{"formula": "Pnma Co2Si(100) on P42/nmc ZrO2(100)", "xc": "ML-r²SCAN+rVV10 with HSE06 band edges", "remark": "this method failed a lab check", "electron barrier height [eV]": 1.97}